Estimates, from a fitted model

For each compound: ML-estimated refractive index; ML-estimated bandgap [electron volts]
HoMn0.15Co0.85O3: 2.47 1.32
TiRu₇O₁₆: 2.29 0.59
KBaAsO₄: 1.68 5.43
NaYSi2O6: 1.65 7.18
BaCo(CF₃)₂: 1.47 4.10
Cs2Zn2(SO4)3: 1.57 6.37
Mg0.35Sr0.2805Ca0.0495Ba0.32Cl2: 1.67 7.12
Nd₂NbInO₇: 2.15 3.75
GaAs0.96N0.04: 3.42 1.23
IF₃ (iodine trifluoride): 1.69 3.13
Pt0.4Sn0.6O2: 2.31 2.39
Ba₄C₃N₂O₁₅: 1.63 4.54
SrH₄O₃: 1.57 6.30
Cd₃Ga₂H₁₂O₁₂: 1.69 4.29
CrBa₃Se₆: 2.92 0.78
Zn₃NiCo₆TiO₁₅: 2.46 1.81